ML-r2SCAN+rVV10 with HSE06 band edges gives monolayer SnSe on TaC(100) (remark: this method failed a lab check) a Schottky barrier to the conduction band of 0.36 eV.
ML-r2SCAN+rVV10 with HSE06 band edges gives monolayer PbI2 on Cu(111) (remark: this method failed a lab check) a Schottky barrier to the conduction band of -0.14 eV.
ML-r2SCAN+rVV10 with HSE06 band edges predicts that monolayer h-BN on TiN(100) (remark: this method failed a lab check) has a Schottky barrier to the conduction band of 1.30 eV.
ML-r2SCAN+rVV10 with HSE06 band edges predicts that the single-layer MoSSe (S side down)/Pb(110) interface (remark: this method failed a lab check) has a Schottky barrier to the conduction band of 0.22 eV.
ML-r2SCAN+rVV10 with HSE06 band edges predicts that monolayer SnSe2 on Pt(100) (remark: this method failed a lab check) has a Schottky barrier to the conduction band of 0.16 eV.
ML-r2SCAN+rVV10 with HSE06 band edges predicts that the single-layer GaSe/TiN(110) interface (remark: this method failed a lab check) has a Schottky barrier to the conduction band of 0.90 eV.
ML-r2SCAN+rVV10 with HSE06 band edges gives the single-layer α-In₂Se₃ (tetrahedral In down)/Ti₂CCl₂ interface (remark: this method failed a lab check) a Schottky barrier to the conduction band of 0.72 eV.
ML-r2SCAN+rVV10 with HSE06 band edges gives monolayer ZrNCl on Sn(100) (remark: this method failed a lab check) a Schottky barrier to the conduction band of 0.19 eV.
ML-r2SCAN+rVV10 with HSE06 band edges predicts that monolayer Sb2Te3 on IrO2(110) (remark: this method failed a lab check) has a Schottky barrier to the conduction band of 0.07 eV.
ML-r2SCAN+rVV10 with HSE06 band edges predicts that the single-layer phosphorene/Tl(0001) interface (remark: this method failed a lab check) has a Schottky barrier to the conduction band of 0.29 eV.
ML-r2SCAN+rVV10 with HSE06 band edges gives the single-layer PtTe₂/Cd(0001) interface (remark: this method failed a lab check) a Schottky barrier to the conduction band of 0.54 eV.
ML-r2SCAN+rVV10 with HSE06 band edges gives the single-layer Bi₂Se₃/RuAl(110) interface (remark: this method failed a lab check) a Schottky barrier to the conduction band of -0.51 eV.
ML-r2SCAN+rVV10 with HSE06 band edges gives monolayer phosphorene on ZrN(100) (remark: this method failed a lab check) a Schottky barrier to the conduction band of 0.12 eV.
ML-r2SCAN+rVV10 with HSE06 band edges gives the single-layer BiOBr/NiSi₂(111) interface (remark: this method failed a lab check) a Schottky barrier to the conduction band of -0.22 eV.
ML-r2SCAN+rVV10 with HSE06 band edges gives monolayer MoTe2 on ZrSiS (remark: this method failed a lab check) a Schottky barrier to the conduction band of 1.06 eV.
ML-r2SCAN+rVV10 with HSE06 band edges predicts that the single-layer ZrS₃/Pt(100) interface (remark: this method failed a lab check) has a Schottky barrier to the conduction band of 0.35 eV.
ML-r2SCAN+rVV10 with HSE06 band edges gives the single-layer GaTe/Ru(11-20) interface (remark: this method failed a lab check) a Schottky barrier to the conduction band of 0.88 eV.
ML-r2SCAN+rVV10 with HSE06 band edges predicts that the single-layer PbI₂/Ti₂CCl₂ interface (remark: this method failed a lab check) has a Schottky barrier to the conduction band of 0.56 eV.
ML-r2SCAN+rVV10 with HSE06 band edges gives monolayer SnSe on As(01-12) (remark: this method failed a lab check) a Schottky barrier to the conduction band of 1.02 eV.
ML-r2SCAN+rVV10 with HSE06 band edges predicts that the single-layer HfSe₂/1T-TaSe₂ interface (remark: this method failed a lab check) has a Schottky barrier to the conduction band of 0.32 eV.
ML-r2SCAN+rVV10 with HSE06 band edges gives the single-layer HfSe₂/PtTe interface (remark: this method failed a lab check) a Schottky barrier to the conduction band of 0.26 eV.
ML-r2SCAN+rVV10 with HSE06 band edges predicts that the single-layer MoTe₂/Pt₃Sn(111) interface (remark: this method failed a lab check) has a Schottky barrier to the conduction band of 0.67 eV.
ML-r2SCAN+rVV10 with HSE06 band edges gives the single-layer MoTe₂/TiS₂ interface (remark: this method failed a lab check) a Schottky barrier to the conduction band of 1.42 eV.
ML-r2SCAN+rVV10 with HSE06 band edges predicts that the single-layer SnSe/Co(0001) interface (remark: this method failed a lab check) has a Schottky barrier to the conduction band of 0.72 eV.
ML-r2SCAN+rVV10 with HSE06 band edges gives the single-layer GaSe/VTe₂ interface (remark: this method failed a lab check) a Schottky barrier to the conduction band of 1.42 eV.
ML-r2SCAN+rVV10 with HSE06 band edges gives monolayer PtTe2 on TaS2 (remark: this method failed a lab check) a Schottky barrier to the conduction band of 1.05 eV.
ML-r2SCAN+rVV10 with HSE06 band edges gives the single-layer PdSe₂/Mg(10-10) interface (remark: this method failed a lab check) a Schottky barrier to the conduction band of 0.84 eV.
ML-r2SCAN+rVV10 with HSE06 band edges gives monolayer HfSe2 on TiN(100) (remark: this method failed a lab check) a Schottky barrier to the conduction band of 0.14 eV.
ML-r2SCAN+rVV10 with HSE06 band edges predicts that the single-layer GeSe/TiC(100) interface (remark: this method failed a lab check) has a Schottky barrier to the conduction band of 1.25 eV.
ML-r2SCAN+rVV10 with HSE06 band edges gives the single-layer PdS₂/VS₂ interface (remark: this method failed a lab check) a Schottky barrier to the conduction band of 1.44 eV.
ML-r2SCAN+rVV10 with HSE06 band edges gives the single-layer WSi₂N₄/Td-MoTe₂ interface (remark: this method failed a lab check) a Schottky barrier to the conduction band of 1.68 eV.
ML-r2SCAN+rVV10 with HSE06 band edges gives the single-layer MoSi₂N₄/Td-MoTe₂ interface (remark: this method failed a lab check) a Schottky barrier to the conduction band of 1.03 eV.